Machine-learning estimates, not calculations

According to ML-predicted HSE06, Te at an O site next to a vacant O site in monoclinic ZrO2 has a charge-conserving binding energy for Te_O(+6) + v_O(+2) → Te_O–v_O(+8) of -1.09 eV.

At the ML-estimated HSE06 level, substitutional Ca on the La site and Cl on the O sublattice side by side in rhombohedral LaAlO3 shows a binding energy of the +1 complex of 0.49 eV.

According to ML-HSE06, a complex of Al at a site normally held by Sn and an extra F atom between lattice sites at nearest-neighbour separation in alpha-SnO [P4/nmm] has a binding energy (positive if they attract) (Al_Sn(+1) + F_i(-1) → Al_Sn–F_i(0)) of 0.63 eV.

At the ML-HSE06 level, the W_Si substitutional defect and the Zr monovacancy on neighbouring sites in zircon (ZrSiO4) shows a pair binding energy for a Fermi level at mid-gap of 3.29 eV.

At the ML-HSE06 level, an interstitial N atom in the first coordination shell of Ba on the Hf sublattice in monoclinic HfO2 shows a binding energy (positive if they attract) (Ba_Hf(-2) + N_i(-3) → Ba_Hf–N_i(-5)) of -0.73 eV.

At the ML-predicted HSE06 level, a complex of phosphorus in place of one oxygen atom and substitutional sulfur on the oxygen sublattice in quartz-type GeO2 shows a binding energy associated with P_O(0) + S_O(0) → P_O–S_O(0) of 0.65 eV.

According to ML-HSE06, P on Si's site next to Zn on C's site in 3C-SiC [F-43m] has a binding energy (positive if they attract) (Fermi level at mid-gap) of 1.53 eV.

According to ML-predicted HSE06, the nearest-neighbour configuration of the Na_i defect and a single Sb atom replacing Si in α-quartz SiO2 has a binding energy (positive if they attract) (between neutral defects) of 4.31 eV.

At the surrogate HSE06 level, the complex formed by a Ga dopant on a Mg site and the vanadium interstitial in cubic MgO [#225] shows a complex binding energy (positive if bound) for ($\mathrm{Ga_{Mg}}$–$\mathrm{vanadium_{i}}$)$^{0}$ from $\mathrm{Ga_{Mg}}^{-1}$ + $\mathrm{vanadium_{i}}^{+1}$ of 1.68 eV.

At the ML-HSE06 level, one C atom in place of a host N atom with Ti occupying one Ga site as its nearest neighbour in wurtzite GaN shows a Fermi-level-dependent binding energy at the valence band's top of -0.26 eV.

According to ML-predicted HSE06, Sr on Sn's site next to interstitial Cu in tetragonal rutile SnO2 has a binding energy (Fermi level at the valence band's top) of 0.59 eV.

According to ML-HSE06, the nearest-neighbour pair of substitutional In on the Zr site and Te substituting for O in Hf0.5Zr0.5O2 in hafnia's polar orthorhombic form, with Hf and Zr in alternate (001) planes has an association energy for In_Zr(+1) + Te_O(+6) → In_Zr–Te_O(+7) of 1.84 eV.

According to ML-estimated HSE06, an extra Cu atom between lattice sites and Zr on the Ti sublattice side by side in rutile TiO2 has a binding energy for E_F pinned at the host's own trapped hole's level of 0.05 eV.

At the ML-HSE06 level, As substituting for N in the first coordination shell of K at an interstitial site in β-Si3N4 [P63/m] shows a binding energy (positive if they attract) (Fermi level at mid-gap) of 0.25 eV.

At the surrogate HSE06 level, Mg on Al's site next to Zr on Al's site in theta-Al2O3 [C2/m] shows a binding energy of the complex formed via Mg_Al(0) + Zr_Al(+1) → Mg_Al–Zr_Al(+1) of 0.24 eV.

According to surrogate HSE06, the P_As-Ta_Ga pair in zinc-blende GaAs [F-43m] has a binding energy with the Fermi level at the conduction band's bottom of 0.19 eV.

At the surrogate HSE06 level, Ga substituting for N adjacent to substitutional Si on the B site in cubic BN shows a binding energy associated with Ga_N(+1) + Si_B(+1) → Ga_N–Si_B(+2) of -0.44 eV.

According to ML-HSE06, Al on the C sublattice immediately neighbouring Sb occupying one C site in diamond has an energy lowering upon pairing, Al_C(-1) + Sb_C(+1) → Al_C–Sb_C(0) of -0.34 eV.

At the surrogate HSE06 level, the first-neighbour pair formed by an empty O lattice site and Cu on the In sublattice in bixbyite In2O3 [Ia-3] shows a binding energy of the complex formed via Cu_In(-2) + v_O(+2) → Cu_In–v_O(0) of 2.43 eV.

At the ML-HSE06 level, Sc on In's site next to a vacancy of O in crystalline InGaZnO4, with Ga and Zn ordered in rows shows a binding energy (positive if they attract) (Sc_In(0) + v_O(0) → Sc_In–v_O(0)) of -0.22 eV.

According to ML-HSE06, N substituting for Si next to a Cu interstitial in silicon has a neutral binding energy of 1.62 eV.

According to ML-predicted HSE06, antimony at a germanium site beside niobium at a germanium site in germanium has a binding energy when E_F lies at the valence band's top of -0.13 eV.

According to surrogate HSE06, the nearest-neighbour pair of substitutional In on the Ga site and the Cl interstitial in cubic GaP has a pair binding energy (In_Ga(0) + Cl_i(+1) → In_Ga–Cl_i(+1)) of 0.09 eV.

According to ML-HSE06, Ga at a site normally held by Mo as a nearest neighbour of one Mn atom in place of a host Mo atom in bulk 2H-MoS2 has a binding energy, neutral complex from neutral partners of 0.72 eV.

According to ML-HSE06, the Ge_Y-Se_O pair in cubic Y2O3 [Ia-3] has a binding energy (positive if they attract) (Ge_Y(-3) + Se_O(0) → Ge_Y–Se_O(-3)) of 1.22 eV.

According to surrogate HSE06, a single Ti atom replacing Al and substitutional Te on the N site side by side in wurtzite AlN has a binding energy (positive if they attract) (Te_N(+1) + Ti_Al(0) → Te_N–Ti_Al(+1)) of 0.67 eV.

At the ML-estimated HSE06 level, an extra Be atom between lattice sites with one Ca atom in an interstitial position as its nearest neighbour in CaF2 [Fm-3m] shows a binding energy of the pair in charge state +1 of 0.47 eV.

At the surrogate HSE06 level, Al on W's site next to interstitial Li in 2H-WSe2 shows a binding energy (Fermi level at the conduction band's bottom) of 1.29 eV.

According to estimated HSE06, an extra H atom between lattice sites and the F_i defect side by side in wurtzite ZnO has an association energy for F_i(-1) + H_i(+1) → F_i–H_i(0) of 1.09 eV.

At the ML-predicted HSE06 level, the 1NN complex of the O_P substitutional defect with W substituting for In in cubic InP [F-43m] shows a fixed-charge binding energy for O_P(0) + W_In(0) → O_P–W_In(0) of 1.05 eV.

At the ML-predicted HSE06 level, Zn on the Cd sublattice and one Ga atom in place of a host Cd atom side by side in zinc-blende CdTe shows a binding energy for Ga_Cd(+1) + Zn_Cd(0) → Ga_Cd–Zn_Cd(+1) of 0.07 eV.

According to surrogate HSE06, C substituting for Ga directly beside the Cl interstitial in In0.5Ga0.5As, with In and Ga in alternate (001) planes (the real alloy is mostly random) has a binding energy for E_F pinned at the conduction band's bottom of 0.97 eV.